# A fitted model's guesses for possibly hypothetical materials

C10H8ClN3O2 (P-1) / ML-DFT-HSE06 / predicted band gap: 3.38 eV
NiTl2Se16 (P4_2/nbc) / ML-DFT-HSE06 / predicted band gap: 1.17 eV